Estimates, from a fitted model

Each compound, then its ML-estimated Young's modulus [GPa]
TmAl₃C₃, 300
Nd2Zr4Se11, 62
La3Zn18Ni5, 110
Al₂Cd₃Ga₂Sb₆, 63
Li₀.₄₂Mg₀.₅₈, 35
NbHfON, 320
tetragonal CeMnFeGe₂ (I4/mmm, tetragonal), 130
Ni₅GeP₂, 180
Co₂GaB₂, 270
Ca₂Ti₄RuS₁₂, 65
Zr₂GeC, 230
SrSm₂Al₂S₇, 78
Pt₆Sn₅, 140
tetragonal Y₂SrAl₂O₇ (I4/mmm, tetragonal), 270
B1.6La0.4SiO7C, 100
Ti₀.₉V₀.₁Fe, 240